Values estimated by a neural network for materials that may not exist (not first-principles results)

| Compound | Space group | Theory | Work function [eV] |
|---|---|---|---|
| (001)-oriented Bi2FeSbO8 surface | Cmmm | ML-r²SCAN | 5.60 |